Output of a DFT surrogate (not simulated directly)

- (Si0.73Zr0.27)O2 glass: ML-r2SCAN+rVV10 (remark: a learned potential made the glass) average bond distance 1.766 Å
- LiTlCl4 (C2/m): ML-r2SCAN+rVV10 shifted to the HSE06 gap Δn(589 nm) 0.127
- BO4SrTb (R-3c): ML-r²SCAN longitudinal sound velocity vL 5.59 km s⁻¹
- SrY4Sn7Sb (Pmm2): ML-r²SCAN unscreened intraband plasma energy 3.41 eV
- Gd4Zn6IrAu (P3m1): ML-r²SCAN maximum plasma frequency 3.00 eV
- CaSr2Sn3 (C2/m): ML-r²SCAN D(EF) 0.360 per eV per atom
- Mn5Nb2Ti3 (Cm): ML-r2SCAN+rVV10 atomic volume 14.7 Å3/atom
- ZnYP (Pnma): ML-r²SCAN ε2^inter(1 eV) 22.2